Machine-learning estimates, not calculations

C (Fd-3m), H migration by the vacancy mechanism, diamond-cubic, on C's site, paired with a vacancy of C, charge +1 by ML-predicted DFT-HSE06 => migration barrier 3.88 eV
alpha-SnO (P4/nmm), B on Sn's site next to Sc on Sn's site by ML-estimated DFT-HSE06 => binding energy (positive if they attract) (between neutral defects) 0.89 eV
silicon (Si), silicon-vacancy-assisted migration of silicon-site iodine, 1+ charge state by ML-estimated DFT-HSE06 => migration barrier 2 eV
alpha-Al2O3 (R-3c), S on O's site next to Si on Al's site by ML-predicted DFT-HSE06 => binding energy (positive if they attract) (S_O(0) + Si_Al(-1) → S_O–Si_Al(-1)) 0.98 eV
m-zirconium dioxide, interstitial cobalt atom adjacent to calcium on the zirconium site by ML-predicted DFT-HSE06 => binding energy (positive if they attract) (Fermi level at mid-gap) 1.26 eV
gallium(III) nitride (GaN), nitrogen self-interstitial adjacent to tungsten on the gallium site by ML-DFT-HSE06 => binding energy (positive if they attract) (W_Ga(+1) + N_i(+1) → W_Ga–N_i(+2)) 1.5 eV
2H-tungsten diselenide (#194), interstitial copper atom adjacent to an interstitial carbon atom by ML-estimated DFT-HSE06 => binding energy (positive if they attract) (C_i(0) + Cu_i(0) → C_i–Cu_i(0)) 1.01 eV
aluminum nitride (AlN), selenium on the nitrogen site adjacent to hafnium on the aluminum site by ML-predicted DFT-HSE06 => binding energy (positive if they attract) (Hf_Al(+1) + Se_N(+1) → Hf_Al–Se_N(+2)) -0.67 eV
h-BN (P63/mmc), Be on B's site next to interstitial Ni by ML-estimated DFT-HSE06 => binding energy (positive if they attract) (Be_B(-1) + Ni_i(0) → Be_B–Ni_i(-1)) 0.6 eV
wurtzite beryllia, oxygen monovacancy adjacent to zirconium on the beryllium site by estimated DFT-HSE06 (remark: shallow levels aren't counted) => transition level above valence band (+2/+1) 5.12 eV
monoclinic HZO (HfZrO4) (#7), tungsten on the hafnium site adjacent to potassium on the hafnium site, ordered alloy by ML-predicted DFT-HSE06 (remark: shallow levels aren't counted) => transition level above valence band (-3/-4) 5.14 eV
rutile stannic oxide (#136), sodium on the tin site adjacent to iron on the tin site by ML-estimated DFT-HSE06 => binding energy (positive if they attract) (Fe_Sn(+1) + Na_Sn(0) → Fe_Sn–Na_Sn(+1)) 1.21 eV
hafnon (hafnium orthosilicate), molybdenum on the hafnium site adjacent to iron on the silicon site by estimated DFT-HSE06 (remark: shallow levels aren't counted) => transition level above valence band (-3/-4) 6.96 eV
orthorhombic hafnia (HfO2) (#29), interstitial copper atom adjacent to nitrogen on the oxygen site by estimated DFT-HSE06 (remark: shallow levels aren't counted) => transition level above valence band (+6/+5) 0.61 eV
4H-silicon carbide, interstitial fluorine atom adjacent to tellurium on the carbon site by ML-predicted DFT-HSE06 => binding energy (positive if they attract) (Te_C(0) + F_i(-1) → Te_C–F_i(-1)) 0.61 eV
zincblende SiGe, gallium on the silicon site adjacent to carbon on the silicon site, ordered alloy by ML-predicted DFT-HSE06 => binding energy (positive if they attract) (between neutral defects) 0.09 eV
zinc(II) oxide (ZnO), interstitial nitrogen atom adjacent to sulfur on the oxygen site by ML-DFT-HSE06 => binding energy (positive if they attract) (between neutral defects) -0.07 eV
bulk 2H-tungsten disulphide, Zr_i migration, 2+ charge state by estimated DFT-r2SCAN => migration barrier 1.61 eV
gallium(III) arsenide (GaAs), interstitial vanadium diffusion, neutral charge state by surrogate DFT-HSE06 => migration barrier 1.13 eV
zincblende zinc sulphide, antisite sulfur on the zinc sublattice adjacent to oxygen on the sulfur site by ML-estimated DFT-HSE06 => binding energy (positive if they attract) (O_S(0) + S_Zn(+1) → O_S–S_Zn(+1)) 0.97 eV
hexagonal lanthana (#164), gallium on the lanthanum site adjacent to beryllium on the lanthanum site by ML-estimated DFT-HSE06 => binding energy (positive if they attract) (Fermi level at mid-gap) 0.35 eV
magnesia (MgO), oxygen monovacancy adjacent to beryllium on the magnesium site by ML-DFT-HSE06 => binding energy (positive if they attract) (Be_Mg(0) + v_O(+1) → Be_Mg–v_O(+1)) 0.52 eV
α-quartz silicon dioxide (#154), rhenium on the silicon site adjacent to fluorine on the oxygen site by ML-estimated DFT-HSE06 => binding energy (positive if they attract) (Fermi level at the valence band's top) -2.16 eV
CuAu-I ordered InGaAs2, titanium on the gallium site adjacent to oxygen on the arsenic site, ordered alloy by surrogate DFT-HSE06 => binding energy (positive if they attract) (O_As(+1) + Ti_Ga(+1) → O_As–Ti_Ga(+2)) -0.13 eV